Estimates for ideal, clean interfaces

* P42/mnm IrO2(100) on P42/mnm TiO2(101): estimated r²SCAN+rVV10 (remark: this method failed a lab check: work of separation) work of separation (WoS) 2.85 J/m²
* Tl(0001) on top of TiO₂(001) (anatase type): estimated r²SCAN+rVV10 (remark: this method failed a lab check: a work of adhesion's change between two substrates) interfacial cleavage energy 0.53 J/m²
* cubic K(110)/orthorhombic LiC(101) junction: estimated r²SCAN+rVV10 (remark: this method failed a lab check: work of separation) work of separation (WoS) 0.42 J/m²
* Fd-3m MgCu2(100) on Fm-3m Rb2TeCl6(100): estimated r²SCAN+rVV10 (remark: this method failed a lab check: work of separation) work of separation (WoS) 0.36 J/m²
* cubic TbTe(100)/orthorhombic In₄Se₃(010) junction: estimated r²SCAN+rVV10 (remark: this method failed a lab check: work of separation) work of separation (WoS) 0.41 J/m²
* R-3m CuInO2(01-12) on I41/amd TbPO4(100): estimated r²SCAN+rVV10 work of separation (WoS) 1.21 J/m²
* W(100) (Im3̄m)/monoclinic NbAs₂(101̄) junction: estimated r²SCAN+rVV10 work of separation (WoS) 3.55 J/m²
* hexagonal NiSb(101̄0)/trigonal PbSb₂O₆(101̄1) junction: estimated r²SCAN+rVV10 (remark: this method failed a lab check: work of separation) work of separation (WoS) 0.73 J/m²
* TiSi₂(111) (Fddd)/cubic Au(100) junction: estimated r²SCAN+rVV10 work of separation (WoS) 2.4 J/m²
* hexagonal Pr(0001)/tetragonal W₅Si₃(110) junction: estimated r²SCAN+rVV10 work of separation (WoS) 3.21 J/m²
* P63/mmc Hf(10-10) on P4/mmm PdHg(101): estimated r²SCAN+rVV10 work of separation (WoS) 3.59 J/m²
* TiSi₂(010) (Cmcm)/cubic PaAs(100) junction: estimated r²SCAN+rVV10 work of separation (WoS) 2.34 J/m²